Table 1. Selected properties of hexagonal Cd3NdP3 (P6_3/mmc, #194). ML-estimated lattice constant c: 2.115 nm
Parameter used for hexagonal ordered In0.5Al0.5B2 (space group P6/mmm, #191) — ML-estimated c-axis lattice constant: 12.10 Å